Estimates, from a fitted model

# ML-estimated thermal conductivity [W/(m K)]; ML-estimated melting point [K]
Zr2Cd3S7 = 1.40, 1408
Au0.9Ag0.1Se = 0.97, 849
EuHfS3 (No. 62) = 1.48, 1855
GaAgSSe (No. 24) = 0.81, 1143
Na2YLuH8 (No. 88) = 3.24, 981
PbBi2O4 = 1.38, 1086
CaIn2Te2I4 = 0.58, 829
CeMo4P12 = 7.2, 1670
CsBiTe2 = 0.57, 1031
Cr9S8 = 4.44, 1616
Rh5PAl2 = 12.2, 1766
AlSe0.8S0.2 = 5.2, 1323
K0.2Cs1.8AgBiBr6 = 0.332, 809
RbPr2Ag3Sb2Te8 = 0.456, 1094
Ga2NiAg4P2S11 = 0.71, 1047
LiSr2Nb3O10 = 1.49, 1732
CdN = 7.8, 1018
La4Ge3Se6O6 = 1.53, 1381
Sc0.11Yb1.89Si2O7 (No. 12) = 4.54, 2175
Sr2Nd4OsSe8S2 = 0.74, 1588
Ge0.8Sn0.2 = 7.9, 814
MnCrAgTe4 (No. 74) = 3.09, 971
Ca0.1Sr0.9F2 = 4.08, 1584
BaAgB0.75Tl0.25O3 = 1.16, 1293